Neither calculated nor measured, every value below is a machine-learned model's estimate of what the named method would find. Some random noise has been added.

System: Mo(110) on TaN-ended Ta2N(11-21) (ε-Fe2N structure) with 1/2 ML of F where the two meet (remark: not checked against measurements); functional: estimated r2SCAN; work of separation (relaxed separated slabs minus the joined interface, per unit area, with the impurity on its preferred side): 0.7 J/m2.
The estimated r2SCAN prediction for the minimum segregation energy (interface minus semiconductor interior, at the most favourable site) of an interface between TaC (rock salt) and Ge(001) containing Be on the Ge sublattice (remark: an idealized interface) is -0.7 eV.
Estimated r2SCAN predicts the segregation energy (negative when the best interface site is more stable than a site inside the semiconductor) for Pd at an interstitial site in the interfacial region of WSi2 (MoSi2 type)/SiGe(110) (remark: an idealized interface) to be -1.6 eV.
Within the estimated r2SCAN approximation, the segregation energy (minimum dopant energy over interface sites minus its energy within the semiconductor) for Sb occupying one Si site sitting between the Rh2Si film and the Si(110) surface (remark: an idealized interface) takes the value -1.2 eV.
In this work, the total association energy (energy released when the vacancy and all dopants come together, all species neutral) for a vacancy with one Zn and two As on neighbouring lattice sites in Ge (Fd-3m) at the estimated HSE06 level is 4.0 eV.
The defect-defect binding energy for C occupying one O site directly beside As occupying one Y site in bixbyite Y2O3 (remark: all defects neutral), according to estimated HSE06, is 5.72 eV.
